Machine-learning estimates, not calculations

{"compound": "P42/mnm MgTa2O6(100) on Fm-3m RbCl(100)", "method": "surrogate r2SCAN+rVV10", "work of separation [J/m²]": 0.47}
{"compound": "F-43m CdSe(100)/Ima2 Ba₂In₂O₅(100) stack", "method": "surrogate r2SCAN+rVV10", "work of separation [J/m²]": 2.28}
{"compound": "Imma Zn₂SnO₄(011) [spinel (111)]/I-42d MgSiAs₂(100) stack", "method": "surrogate r2SCAN+rVV10", "work of separation [J/m²]": 2.66}
{"compound": "R-3m Sb₂Te₃(0001)/P4/nmm Ba₂OTe(001) stack", "method": "surrogate r2SCAN+rVV10", "work of separation [J/m²]": 0.36}
{"compound": "Cmmm Nb5B6(010) on Fm-3m LiH(100)", "method": "surrogate r2SCAN+rVV10", "remark": "this method failed a lab check: work of separation", "work of separation [J/m²]": 1.52}
{"compound": "I4/mcm Ni₂B(101)/P4₂/mnm TiO₂(110) stack", "method": "surrogate r2SCAN+rVV10", "remark": "this method failed a lab check: work of separation", "work of separation [J/m²]": 1.4}
{"compound": "Fm-3m TmN(100) on P63mc PbI2(0001)", "method": "surrogate r2SCAN+rVV10", "work of separation [J/m²]": 0.33}
{"compound": "P6₃/mmc K₃Sb(0001)/P-3m1 CaMg₂Sb₂(0001) stack", "method": "surrogate r2SCAN+rVV10", "work of separation [J/m²]": 0.54}
{"compound": "P6/mmm TiB₂(10-12)/I4/mmm OsAl₂(001) stack", "method": "surrogate r2SCAN+rVV10", "remark": "this method failed a lab check: work of separation", "work of separation [J/m²]": 3.8}
{"compound": "Fm-3m TaC(100)/Pnma SrRuO₃(010) stack", "method": "surrogate r2SCAN+rVV10", "work of separation [J/m²]": 2.17}
{"compound": "R-3m TlErS2(0001) on R-3m RbLuO2(0001)", "method": "surrogate r2SCAN+rVV10", "work of separation [J/m²]": 0.47}
{"compound": "Al(111)/Ta₂Si(101)", "method": "surrogate r2SCAN+rVV10", "remark": "this method has passed no lab check, and failed one on pairs that react", "work of separation [J/m²]": 3.15}
{"compound": "P63/mmc PdTe(10-10) on Pnnm InS(101)", "method": "surrogate r2SCAN+rVV10", "remark": "this method failed a lab check: work of separation", "work of separation [J/m²]": 0.4}
{"compound": "P-3m1 Pr₂O₂Se(0001)/F-43m GaAs(111)A stack", "method": "surrogate r2SCAN+rVV10", "work of separation [J/m²]": 1.27}
{"compound": "P-3m1 SnSe2(0001) on Immm CsO(010)", "method": "surrogate r2SCAN+rVV10", "work of separation [J/m²]": 0.47}
{"compound": "Cmcm ZrSi(010)/C2/m CoGe(001) stack", "method": "surrogate r2SCAN+rVV10", "work of separation [J/m²]": 3.71}
{"compound": "Fm-3m NdSe(100)/P-3m1 PtS₂(0001) stack", "method": "surrogate r2SCAN+rVV10", "remark": "this method failed a lab check: work of separation", "work of separation [J/m²]": 1.31}
{"compound": "Pm-3m ThRh₃(110)/P4/mbm V₃B₂(201) stack", "method": "surrogate r2SCAN+rVV10", "work of separation [J/m²]": 5.35}
{"compound": "Pnma Ir₂Si(010)/F-43m BeSe(100) stack", "method": "surrogate r2SCAN+rVV10", "remark": "this method failed a lab check: work of separation", "work of separation [J/m²]": 1.54}
{"compound": "Cmcm ScGe(111)/Fm-3m Rh(110) stack", "method": "surrogate r2SCAN+rVV10", "work of separation [J/m²]": 4.05}
{"compound": "Fm-3m HoTe(100)/P6₃/mmc Ti(10-11) stack", "method": "surrogate r2SCAN+rVV10", "work of separation [J/m²]": 2.1}
{"compound": "Pnma ZrGe(001)/I4/mmm Ca₄As₂O(101) stack", "method": "surrogate r2SCAN+rVV10", "remark": "this method failed a lab check: work of separation", "work of separation [J/m²]": 1.31}
{"compound": "I4/mcm Ir3Si(001) on Fd-3m MgSc2S4(100)", "method": "surrogate r2SCAN+rVV10", "remark": "this method failed a lab check: work of separation", "work of separation [J/m²]": 1.94}
{"compound": "Pca21 ZrO2(110) on P4mm BaTiO3(100)", "method": "surrogate r2SCAN+rVV10", "work of separation [J/m²]": 1.93}
{"compound": "Cmcm Hf3AlN(010) on P41212 SiO2(101)", "method": "surrogate r2SCAN+rVV10", "remark": "this method failed a lab check: work of separation", "work of separation [J/m²]": 2.8}
{"compound": "Pm-3m LuMg(100)/Pm-3m HoHg(110) stack", "method": "surrogate r2SCAN+rVV10", "work of separation [J/m²]": 2.28}
{"compound": "Fd-3m YIr₂(111)/P6₃/mmc Co(0001) stack", "method": "surrogate r2SCAN+rVV10", "work of separation [J/m²]": 3.32}
{"compound": "Fm-3m PbSe(110)/Pm-3m Rb₃AuO(110) stack", "method": "surrogate r2SCAN+rVV10", "work of separation [J/m²]": 0.8}
{"compound": "Cmcm YGe(001)/P-3m1 SrMg₂Sb₂(0001) stack", "method": "surrogate r2SCAN+rVV10", "remark": "this method failed a lab check: work of separation", "work of separation [J/m²]": 1.14}
{"compound": "Im-3m Fe(100)/Aem2 Bi₂TeO₅(100) stack", "method": "surrogate r2SCAN+rVV10", "remark": "this method failed a lab check: work of separation", "work of separation [J/m²]": 1.52}
{"compound": "Fm-3m TiN(100)/Cmce LaOS(201) stack", "method": "surrogate r2SCAN+rVV10", "remark": "this method failed a lab check: work of separation", "work of separation [J/m²]": 1.03}
{"compound": "Pnma BaCO₃(101)/P4₂/nmc ZrO₂(001) stack", "method": "surrogate r2SCAN+rVV10", "work of separation [J/m²]": 0.81}